| formula | space group | case | theory | ionization energy [eV] |
|---|---|---|---|---|
| LaCrO4F(112) surface | C2/m | from the bulk band edges | ML-DFT-HSE06 | 9.1 |